- Rb2Ba2CaCuAs3 (space group C2/c): ML-r2SCAN+rVV10 shear modulus 14.4 GPa
- Ag2 Re1 Ti1(110) slab (space group F-43m): ML-DFT-r2SCAN vacuum work function 4.45 eV